Rough figures, taken from calculations and perturbed at random

formula & system & method & remark & E$_{bind}$ (positive means attraction) for neutral pair from neutral constituents [eV] \\
\hline
monoclinic HfO$_{2}$ & nearest-neighbor Sr$_{Hf}$–Li$_{i}$ pair & approximate DFT-HSE06 & the host may rearrange around Sr_Hf(0) & 4.16 \\